Estimates, from a fitted model

For each compound: ML-estimated static dielectric constant ε_s; ML-estimated total thermal conductivity [W m⁻¹ K⁻¹]; ML-estimated highest zone-center phonon frequency [cm⁻¹]
Eu0.2Pb0.8Se 115 1.0 89.4
Mo₂Co₃Fe₄Ca₂O₁₅ 14.0 2.1 794
AlC₈PO₈ 3.57 4.2 2216
La0.2Ca0.8MnO3 (Pnma) 31.2 2.9 709
hexagonal Sc₀.₂₂Al₀.₇₈N (P6₃mc) 13.1 11 795
CoLaCaO₄ 21.4 2.9 699
Ti₂MnSr₂O₇ 34.8 2.1 773
Be0.94Sr0.06AlGeO5H 7.5 5.3 1705